Estimated by a model fitted to DFT

[estimated r2SCAN+rVV10] Pm-3m HfRu(100) on P63mc ZnS(10-10) (remark: this method failed a lab check: work of separation): work of separation (WoS) = 2.15 J m⁻²
[estimated r2SCAN+rVV10] I4/mmm Mn2Au(103) on Pm-3m TbHg(100): work of separation (WoS) = 2.82 J m⁻²
[estimated r2SCAN+rVV10] NiSb₂(010) (Pnnm)/Ti₂AlC(0001) (P6₃/mmc) junction: work of separation (WoS) = 2.98 J m⁻²
[estimated r2SCAN+rVV10] SrNb₄O₆(001) (P4/mmm)/ScAl₃(100) (Pm3̄m) junction: work of separation (WoS) = 1.83 J m⁻²
[estimated r2SCAN+rVV10] MgAu(110) (Pm3̄m)/W₂B(001) (I4/mcm) junction: work of separation (WoS) = 3.29 J m⁻²
[estimated r2SCAN+rVV10] NiSi(011) (MnP structure)/Ni(001) interface (remark: this method has passed no lab check, and failed one on pairs that react): interfacial cleavage energy = 4.07 J m⁻²
[estimated r2SCAN+rVV10] Pnma BaBr2(101) on P42/mnm SnO2(100): work of separation (WoS) = 0.64 J m⁻²
[estimated r2SCAN+rVV10] AlInP₂(112) (P4̄m2) [zincblende (110)]/SrTe(100) (Fm3̄m) junction: work of separation (WoS) = 0.38 J m⁻²
[estimated r2SCAN+rVV10] Ti₈C₅(011̄2) (R3̄m)/LiGa(110) (Fd3̄m) junction: work of separation (WoS) = 1.77 J m⁻²
[estimated r2SCAN+rVV10] TiAl₃(112) (I4/mmm)/La(0001) (P6₃/mmc) junction: work of separation (WoS) = 2.17 J m⁻²
[estimated r2SCAN+rVV10] PtSi(011) (Pnma)/PdCoO₂(011̄5) (R3̄m) junction: work of separation (WoS) = 3.04 J m⁻²
[estimated r2SCAN+rVV10] P63/mmc Ru(10-10) on I-42d MgGeAs2(001) (remark: this method failed a lab check: work of separation): work of separation (WoS) = 3.09 J m⁻²